Properties predicted by machine learning for materials that may not exist.

According to ML-r2SCAN+rVV10 with HSE06 band edges, the TiTe$_2$–ML GaSe interface (remark: this method failed a lab check) has an n-type SBH of 1.6 eV.
According to ML-HSE, the Sm$_2$(ThN$_2$)$_3$ (110) surface (C2/m, monoclinic) (from the bulk band edges) (remark: 4f levels left out) has a VBM depth below vacuum of 3.4 eV.
According to ML-r2SCAN+rVV10, Ta$_9$Mn$_3$In$_4$Se$_{24}$ (P6$_3$/mcm, hexagonal) has a ΔH$_f$ of -0.8 eV/atom.
At the ML-r2SCAN+rVV10 with HSE06 band edges level, the Pb(100)–ML TiS$_3$ interface (remark: this method failed a lab check) shows an n-type SBH of 0.2 eV.